ML estimates for known or invented materials (not first-principles results):

## Ca4Ir7Sb6 [Im-3m, No. 229], (100) face
an ML model of the study of adsorption in HSE06 (starting from r2SCAN's structures) results
adsorption energy of N by HSE06: -0.1 eV

## Mg2ZnSiRh4Se9 [Fm-3m, No. 225], (110) face
ML-DFT (r2SCAN) results
adsorption energy of COOH by r2SCAN: -1.4 eV